Values estimated by a neural network for real and hypothetical materials (not first-principles results)

* interface of K0.5Na0.5TaO3 with K0.5Na0.5SbO3 grown on GdScO3(001): an ML model of a dielectric-dependent hybrid with spin–orbit coupling (remark: this method failed a lab check) CBM of K0.5Na0.5SbO3 relative to K0.5Na0.5TaO3 -2.1 eV
* Sr0.5Pb0.5Zr0.5Hf0.5O3/YAl0.75Sc0.25O3 on K0.5Na0.5NbO3(001): an ML model of a dielectric-dependent hybrid with spin–orbit coupling (remark: this method failed a lab check) CBM of YAl0.75Sc0.25O3 relative to Sr0.5Pb0.5Zr0.5Hf0.5O3 2.1 eV
* β-Al0.5In0.25Ga1.25O3/β-Al0.75Ga1.25O3 on β-Al2O3(001): an ML model of a dielectric-dependent hybrid with spin–orbit coupling (remark: this method failed a lab check) CBM of β-Al0.75Ga1.25O3 relative to β-Al0.5In0.25Ga1.25O3 0.6 eV
* La0.5Bi0.5Ga0.5In0.5O3/KTaO3 on PbHf0.75Ti0.25O3(001): an ML model of a dielectric-dependent hybrid with spin–orbit coupling (remark: this method failed a lab check) CBM of KTaO3 relative to La0.5Bi0.5Ga0.5In0.5O3 -0.9 eV
* interface of Sr0.5Pb0.5TiO3 with LaAl0.75Sc0.25O3 grown on KTa0.25Sb0.75O3(001): an ML model of a dielectric-dependent hybrid with spin–orbit coupling (remark: this method failed a lab check) CBM of LaAl0.75Sc0.25O3 relative to Sr0.5Pb0.5TiO3 2.4 eV
* interface of LaScO3 with LaAl0.5Y0.5O3 grown on SrTiO3(001): an ML model of a dielectric-dependent hybrid with spin–orbit coupling (remark: this method failed a lab check) CBM of LaAl0.5Y0.5O3 relative to LaScO3 0.4 eV
* interface of β-Al0.75In0.25GaO3 with β-Al0.5In0.25Ga1.25O3 grown on β-Al1.25Ga0.75O3(001): an ML model of a dielectric-dependent hybrid with spin–orbit coupling (remark: this method failed a lab check) CBM of β-Al0.5In0.25Ga1.25O3 relative to β-Al0.75In0.25GaO3 -0.3 eV
* interface of SrSnO3 with YLuO3 grown on Ba0.5Pb0.5Hf0.75Sn0.25O3(001): an ML model of a dielectric-dependent hybrid with spin–orbit coupling (remark: this method failed a lab check) CBM of YLuO3 relative to SrSnO3 3.2 eV
* interface of β-AlGaO3 with β-(Al0.75In0.25)2O3 grown on β-AlGaO3(−201): an ML model of a dielectric-dependent hybrid with spin–orbit coupling (remark: this method failed a lab check) CBM of β-Al1.5In0.5O3 relative to β-AlGaO3 0.0 eV
* interface of Ba0.5Sr0.5TiO3 with PbTiO3 grown on Ba0.5Sr0.5TiO3(001): an ML model of a dielectric-dependent hybrid with spin–orbit coupling (remark: this method failed a lab check) CBM of PbTiO3 relative to Ba0.5Sr0.5TiO3 0.0 eV
* β-Ga2O3/β-Al1.5Ga0.5O3 on β-Al0.75In0.5Ga0.75O3(−201): an ML model of a dielectric-dependent hybrid with spin–orbit coupling (remark: this method failed a lab check) CBM of β-Al1.5Ga0.5O3 relative to β-Ga2O3 1.2 eV
* interface of Ba0.5Sr0.5TiO3 with Sr0.5Ca0.5Sn0.25Ti0.75O3 grown on KTaO3(001): an ML model of a dielectric-dependent hybrid with spin–orbit coupling (remark: this method failed a lab check) CBM of Sr0.5Ca0.5Sn0.25Ti0.75O3 relative to Ba0.5Sr0.5TiO3 0.3 eV
* interface of β-Al0.75In0.25GaO3 with β-(Al0.625Ga0.375)2O3 grown on β-Ga2O3(−201): an ML model of a dielectric-dependent hybrid with spin–orbit coupling (remark: this method failed a lab check) CBM of β-Al1.25Ga0.75O3 relative to β-Al0.75In0.25GaO3 0.5 eV
* interface of BaHf0.75Ge0.25O3 with La0.5Y0.5LuO3 grown on GdScO3(001): an ML model of a dielectric-dependent hybrid with spin–orbit coupling (remark: this method failed a lab check) CBM of La0.5Y0.5LuO3 relative to BaHf0.75Ge0.25O3 1.5 eV
* interface of KTaO3 with Ba0.5Ca0.5Sn0.75Ti0.25O3 grown on CaTiO3(001): an ML model of a dielectric-dependent hybrid with spin–orbit coupling (remark: this method failed a lab check) CBM of Ba0.5Ca0.5Sn0.75Ti0.25O3 relative to KTaO3 1.3 eV
* interface of β-(In0.125Ga0.875)2O3 with β-(Al0.375Ga0.625)2O3 grown on β-AlIn0.5Ga0.5O3(010): an ML model of a dielectric-dependent hybrid with spin–orbit coupling (remark: this method failed a lab check) CBM of β-Al0.75Ga1.25O3 relative to β-In0.25Ga1.75O3 0.9 eV
* interface of PbTiO3 with BaSnO3 grown on Ba0.5Ca0.5SnO3(001): an ML model of a dielectric-dependent hybrid with spin–orbit coupling (remark: this method failed a lab check) CBM of BaSnO3 relative to PbTiO3 -0.6 eV
* β-Al1.5In0.25Ga0.25O3/β-Al0.25In0.25Ga1.5O3 on β-Al0.75Ga1.25O3(010): an ML model of a dielectric-dependent hybrid with spin–orbit coupling (remark: this method failed a lab check) CBM of β-Al0.25In0.25Ga1.5O3 relative to β-Al1.5In0.25Ga0.25O3 -1.0 eV
* KTaO3/NaNbO3 on SrTiO3(001): an ML model of a dielectric-dependent hybrid with spin–orbit coupling (remark: this method failed a lab check) CBM of NaNbO3 relative to KTaO3 -0.3 eV
* LaLuO3/SrHfO3 on LaScO3(001): an ML model of a dielectric-dependent hybrid with spin–orbit coupling (remark: this method failed a lab check) CBM of SrHfO3 relative to LaLuO3 -1.1 eV
* interface of PbSnO3 with K0.5Na0.5TaO3 grown on PbHfO3(001): an ML model of a dielectric-dependent hybrid with spin–orbit coupling (remark: this method failed a lab check) CBM of K0.5Na0.5TaO3 relative to PbSnO3 0.2 eV
* interface of PbHf0.75Ti0.25O3 with BiAl0.5Y0.5O3 grown on BaSnO3(001): an ML model of a dielectric-dependent hybrid with spin–orbit coupling (remark: this method failed a lab check) CBM of BiAl0.5Y0.5O3 relative to PbHf0.75Ti0.25O3 -0.1 eV
* interface of KTa0.75Sb0.25O3 with SrTiO3 grown on PrScO3(001): an ML model of a dielectric-dependent hybrid with spin–orbit coupling (remark: this method failed a lab check) CBM of SrTiO3 relative to KTa0.75Sb0.25O3 -0.1 eV
* β-Al0.75In0.5Ga0.75O3/β-In0.25Ga1.75O3 on β-Al0.5Ga1.5O3(001): an ML model of a dielectric-dependent hybrid with spin–orbit coupling (remark: this method failed a lab check) CBM of β-In0.25Ga1.75O3 relative to β-Al0.75In0.5Ga0.75O3 -0.2 eV
* interface of SrZrO3 with Ba0.5Ca0.5HfO3 grown on PbTiO3(001): an ML model of a dielectric-dependent hybrid with spin–orbit coupling (remark: this method failed a lab check) CBM of Ba0.5Ca0.5HfO3 relative to SrZrO3 0.1 eV
* NaNbO3/NaTaO3 on Ba0.5Sr0.5Zr0.25Ge0.75O3(001): an ML model of a dielectric-dependent hybrid with spin–orbit coupling (remark: this method failed a lab check) CBM of NaTaO3 relative to NaNbO3 0.7 eV
* interface of β-(Al0.75In0.25)2O3 with β-(Al0.75Ga0.25)2O3 grown on β-Lu2O3(010): an ML model of a dielectric-dependent hybrid with spin–orbit coupling (remark: this method failed a lab check) CBM of β-Al1.5Ga0.5O3 relative to β-Al1.5In0.5O3 0.6 eV
* interface of La0.5Y0.5Al0.5In0.5O3 with NaSbO3 grown on SrTiO3(001): an ML model of a dielectric-dependent hybrid with spin–orbit coupling (remark: this method failed a lab check) CBM of NaSbO3 relative to La0.5Y0.5Al0.5In0.5O3 -3.7 eV
* interface of Ba0.5Sr0.5Zr0.25Sn0.75O3 with PbTiO3 grown on SrTiO3(001): an ML model of a dielectric-dependent hybrid with spin–orbit coupling (remark: this method failed a lab check) CBM of PbTiO3 relative to Ba0.5Sr0.5Zr0.25Sn0.75O3 -1.4 eV
* interface of LaGaO3 with Ba0.5Ca0.5ZrO3 grown on BaSnO3(001): an ML model of a dielectric-dependent hybrid with spin–orbit coupling (remark: this method failed a lab check) CBM of Ba0.5Ca0.5ZrO3 relative to LaGaO3 0.0 eV
* interface of Ba0.5Pb0.5Zr0.5Sn0.5O3 with Ca0.5Pb0.5Sn0.5Ti0.5O3 grown on AgTa0.75Nb0.25O3(001): an ML model of a dielectric-dependent hybrid with spin–orbit coupling (remark: this method failed a lab check) CBM of Ca0.5Pb0.5Sn0.5Ti0.5O3 relative to Ba0.5Pb0.5Zr0.5Sn0.5O3 -0.2 eV
* interface of PbSnO3 with NaSbO3 grown on GdScO3(001): an ML model of a dielectric-dependent hybrid with spin–orbit coupling (remark: this method failed a lab check) CBM of NaSbO3 relative to PbSnO3 -1.4 eV